Estimates, from a fitted model

# ML-estimated bulk modulus [GPa]
TlIr3: 220
Ge$_{3}$SbH$_{9}$: 9
SrCo$_{2}$Ga$_{2}$: 66
TiNbScC: 130
NiBTi: 220
MgAl: 52
NbP$_{0.9}$As$_{0.1}$O$_{4}$: 60
CaMg(GeO$_{3}$)$_{2}$: 110
tetragonal TaGe (I4$_{1}$md): 190
Ho$_{1.9}$Ga$_{0.1}$Ir$_{2}$O$_{7}$: 200
K$_{0.5}$Cs$_{0.5}$F: 29
cubic BaBi (Fm$\bar{3}$m): 31
NbCl3: 23
orthorhombic Ga$_{1.73}$Fe$_{0.27}$O$_{3}$ (Pna2$_{1}$): 200
In$_{8}$SbP$_{7}$: 65
As$_{2}$S$_{3}$N$_{15}$O$_{15}$: 15
Ir$_{0.41}$Re$_{0.59}$: 370
HoSeI: 24
NaCaF3: 57
Ti0.9Zr0.1: 100
TmZn$_{2}$O$_{4}$: 150
Cu2SiO4: 100
BaSi$_{2}$NiO$_{6}$: 80
BaS$_{2}$O$_{6}$: 22
Ti5.024Al0.472Si2.479W0.025: 140
KYH4: 28
SrCu2(PO4)2: 64
BaYb$_{2}$O$_{4}$: 120
AlBTi$_{2}$: 140
Yb2Zr2O7 (Fd-3m): 180
Mg$_{3}$CoAl$_{4}$: 76
Fe$_{0.92}$Ba$_{1.08}$O$_{3}$: 120